None of the values below was calculated or measured; each is a machine-learned estimate of what the named method would yield. Some random noise has been added.

In this work, the sequential binding energy (energy with which the preformed neutral cluster holds one further neutral interstitial) for interstitial Na attached to the Mg2V complex in germanium at the ML-predicted HSE06 level is about 1.4 eV.
ML-predicted HSE06 puts the defect-pair binding energy for a pair of adjacent defects in SnO2 (P42/mnm) comprising an interstitial Mn atom and the Bi_O substitutional defect (remark: all defects neutral) at 0.2 eV.
The ML-predicted r2SCAN prediction for the segregation energy (energy change on moving the dopant from inside the semiconductor to its most stable interface site) of the Li_i defect at the interface of Si(110) with an overlayer of Ir2Si (Co2Si type) (remark: an idealized interface) is -0.5 eV.
In the case of In(101) bonded to baddeleyite-type ZrO2(111) with a sheet density of 4.0e14 F atoms per cm² in between (remark: not checked against measurements), the film-substrate work of separation (including relaxation, with the impurity remaining on the surface where it is more stable) from ML-predicted r2SCAN is 0.92 J/m2.
ML-predicted HSE06 pair stabilization energy (energy saved by combining two neutral defects into a neutral complex) for a defect pair in bixbyite In2O3 with Pt at an interstitial site next to Nb substituting for In: 0.95 eV.
For the Cu(111)/ε-TaN-type TaN(11-20) stack with Si at a coverage of 0.60 ML between the layers (remark: not checked against measurements), the relaxed interfacial work of separation at the ML-predicted r2SCAN level of theory is 1.13 J/m².
